Approximate values: calculated results with some random noise added.

Estimated migration barrier (in all three dimensions) for vacancy-mediated O diffusion on the F sublattice in fluorite-type calcium fluoride (q = 0) (approximate r²SCAN): about 0.7 eV.
We consider interstitial Cl diffusion in diamond-cubic carbon (q = -1) (remark: The program warned of excitonic_instability at the lowest form or on the highest hop, so an electronic state may not be the lowest; At the highest saddle the closed shell isn't the lowest electronic state; If the spin changes on the way, to 2 unpaired electrons, the barrier in r2SCAN could be as low as 2.56 eV; If the spin changes on the way, to 2 unpaired electrons, the barrier in HSE06 could be as low as 2.89 eV), for which the approximate HSE migration barrier (in all three dimensions) is about 2.97 eV.
Note that the approximate HSE migration barrier (in all three dimensions) for S migration by the vacancy mechanism in BAs (F-43m, zinc-blende, on As's site, paired with a vacancy of As, charge 0) (remark: In r2SCAN the search met a form with two or more host atoms on other elements' sites, 4.0 eV under the path's top; The program warned of excitonic_instability at the lowest form or on the highest hop, so an electronic state may not be the lowest; At the highest saddle the closed shell isn't the lowest electronic state) is about 6.8 eV.
Note on interstitial P diffusion in bixbyite yttria (q = -1): migration barrier (in all three dimensions) with approximate HSE is about 1.04 eV.
